Machine-learning estimates, not calculations

formula; method; remark; work of separation [J/m²]
Pnma Sr2Si(010) on R-3m KLaTe2(01-12); surrogate r²SCAN+rVV10; -; 0.74
Pt(001)/Ta2O5(111); surrogate r²SCAN+rVV10; this method failed a lab check: a work of adhesion's change between two substrates; 1.03
K2PdCl4(111) covered by NbAs2(001); surrogate r²SCAN+rVV10; this method failed a lab check: work of separation; 1.56
Mg(10-10) covered by Nb5N6(0001); surrogate r²SCAN+rVV10; -; 1.88
Zr5Ge3(10-10) covered by NdCd(100); surrogate r²SCAN+rVV10; -; 2.79
Pnma AlO2H(100) on P63/mmc SrAgP(10-10); surrogate r²SCAN+rVV10; -; 0.44
F-43m ScNiBi(110) on P-43m Cu3TaS4(110); surrogate r²SCAN+rVV10; -; 1.23
Fm-3m K2Se(111) on P-3m1 SnS2(0001); surrogate r²SCAN+rVV10; -; 0.27
Sr3SiO5(110) covered by YZn(110); surrogate r²SCAN+rVV10; this method failed a lab check: work of separation; 1.29
MgSe(100) covered by Ti3InN(100); surrogate r²SCAN+rVV10; this method failed a lab check: work of separation; 1.12
ZnP2(001) covered by IrGe(001); surrogate r²SCAN+rVV10; this method failed a lab check: work of separation; 1.36
I4/m Nb5Se4(110) on P4/mbm Ta3B2(111); surrogate r²SCAN+rVV10; -; 2.66